Similarly, the ML-estimated highest optical phonon frequency of Ni$_3$SbSe$_4$ is 260 cm^-1.